# Properties predicted by machine learning for possibly hypothetical materials (not first-principles results)

ML-r2SCAN predicts that a-SiO2/(Be,Tl)O_x/a-HfO2 (Be:Tl = 75:25 in the interlayer) (remark: a learned potential made the glass; this method failed a lab check; the HfO2 is largely crystalline) has a threshold voltage shift ΔV_th of -0.30 V. ML-r2SCAN predicts that amorphous SiO2/HfO2 with an oxide layer of 50% P and 50% V (remark: a learned potential made the glass; this method failed a lab check; the HfO2 is largely crystalline) has a threshold voltage shift ΔV_th of -0.39 V. ML-r2SCAN gives a-SiO2/(Be,Sr)O_x/a-HfO2 (Be:Sr = 75:25 in the interlayer) (remark: a learned potential made the glass; this method failed a lab check; the HfO2 is largely crystalline) a threshold voltage shift ΔV_th of -0.31 V. ML-r2SCAN predicts that a-SiO2/(Po,Rb)O_x/a-HfO2 (Po:Rb = 75:25 in the interlayer) (remark: a learned potential made the glass; this method failed a lab check; the HfO2 is largely crystalline) has a threshold voltage shift ΔV_th of -1.22 V. ML-r2SCAN predicts that a-SiO2/(Tb,U)O_x/a-HfO2 (Tb:U = 75:25 in the interlayer) (remark: a learned potential made the glass; this method failed a lab check; the HfO2 is largely crystalline) has a threshold voltage shift ΔV_th of -0.28 V. ML-r2SCAN gives an amorphous SiO2/HfO2 stack with an oxide layer whose cations are 50% lithium and 50% tin at a combined areal density of 3.6×10¹⁴ cm⁻² (remark: a learned potential made the glass; this method failed a lab check; the HfO2 is largely crystalline) a threshold voltage shift ΔV_th of -0.47 V. ML-r2SCAN gives a-SiO2/(Ti,Zr)O_x/a-HfO2 (Ti:Zr = 50:50 in the interlayer) (remark: a learned potential made the glass; this method failed a lab check; the HfO2 is largely crystalline) a threshold voltage shift ΔV_th of -0.06 V. ML-r2SCAN gives amorphous SiO2/HfO2 with an oxide layer of 75% Ti and 25% Eu (remark: a learned potential made the glass; this method failed a lab check; the HfO2 is largely crystalline) a threshold voltage shift ΔV_th of -0.14 V. ML-r2SCAN gives amorphous SiO2/HfO2 with an oxide layer of 50% Pr and 50% Te (remark: a learned potential made the glass; this method failed a lab check; the HfO2 is largely crystalline) a threshold voltage shift ΔV_th of -0.60 V. ML-r2SCAN gives a-SiO2/(Li,U)O_x/a-HfO2 (Li:U = 50:50 in the interlayer) (remark: a learned potential made the glass; this method failed a lab check; the HfO2 is largely crystalline) a threshold voltage shift ΔV_th of -0.59 V. ML-r2SCAN predicts that amorphous SiO2/HfO2 with an oxide layer of 75% Ba and 25% Tc (remark: a learned potential made the glass; this method failed a lab check; the HfO2 is largely crystalline) has a threshold voltage shift ΔV_th of -1.05 V. ML-r2SCAN predicts that a-SiO2/(Sr,Sn)O_x/a-HfO2 (Sr:Sn = 75:25 in the interlayer) (remark: a learned potential made the glass; this method failed a lab check; the HfO2 is largely crystalline) has a threshold voltage shift ΔV_th of -0.91 V. ML-r2SCAN predicts that a-SiO2/(Sc,Nb)O_x/a-HfO2 (Sc:Nb = 50:50 in the interlayer) (remark: a learned potential made the glass; this method failed a lab check; the HfO2 is largely crystalline) has a threshold voltage shift ΔV_th of -0.11 V. ML-r2SCAN predicts that amorphous SiO2/HfO2 with an oxide layer of 75% Rb and 25% Tm (remark: a learned potential made the glass; this method failed a lab check; the HfO2 is largely crystalline) has a threshold voltage shift ΔV_th of -1.70 V. ML-r2SCAN predicts that amorphous SiO2/HfO2 with an oxide layer of 75% Tb and 25% Po (remark: a learned potential made the glass; this method failed a lab check; the HfO2 is largely crystalline) has a threshold voltage shift ΔV_th of -0.70 V. ML-r2SCAN predicts that amorphous SiO2/HfO2 with an oxide layer of 75% Cs and 25% Mg (remark: a learned potential made the glass; this method failed a lab check; the HfO2 is largely crystalline) has a threshold voltage shift ΔV_th of -1.87 V.